Within ML-r²SCAN with hybrid band edges, a-Lu₀.₇Si₀.₃O₁.₆₅ deposited on 4H-SiC (remark: a learned potential made the glass; this method failed a lab check) is found to have a conduction band offset (barrier for electrons) of 1.02 eV.
Sc9Tl2CuW3O22 (space group Ibca) was studied in ML-r²SCAN+U and HSE06, where its static dielectric constant equals 26.3.
V migration by the vacancy mechanism in Ti2V2Ni6Pt2Rh (space group I4/mmm) (path: the easiest) was studied in ML-r²SCAN on a learned potential's paths, where its diffusion energy barrier equals 1.79 eV.
Within ML-r²SCAN+rVV10, Cd1 Ga4 Sb4 Se1 (space group R3m, No. 160) is found to have an isotopically pure average lattice thermal conductivity at 300 K (r2SCAN, BTE) of 11.2 W/m·K.